Estimated by a model fitted to DFT

* Pm$\bar{3}$m HfIr$_3$(110)/P6$_3$/mmc AuSn(0001) interface: surrogate r2SCAN+rVV10 work of separation W$_{sep}$ 3.5 J/m^2
* I4/mmm Ba$_2$ZnN$_2$(001)/Pnma YF$_3$(010) interface: surrogate r2SCAN+rVV10 work of separation W$_{sep}$ 0.5 J/m^2
* Pm$\bar{3}$m BaNbO$_3$(110)/F$\bar{4}$3m CdTe(110) interface: surrogate r2SCAN+rVV10 (remark: this method failed a lab check: work of separation) work of separation W$_{sep}$ 0.5 J/m^2
* Pm-3m Sr3BiN(110) on P63/mmc LiO(11-20): surrogate r2SCAN+rVV10 work of separation W$_{sep}$ 1.6 J/m^2